Estimates from a network trained on simulations for known or invented materials

Compound	Symmetry	Functional	Hydrostatic bulk modulus [GPa]
Mg12Sn3Ni	P4/mmm, No. 123	ML-r²SCAN	48
CuFe6Pd6	Immm, No. 71	ML-r²SCAN	173
barium zinc oxysulfide (BaZnOS)	P1, No. 1	ML-r²SCAN	55
Ti2BSn	Cmcm, No. 63	ML-r²SCAN	126